According to ML-r2SCAN+U, RbV(HPO3)2 (Cmc21) has a c-axis hole mass m<sub>h</sub>,c of 7 m₀.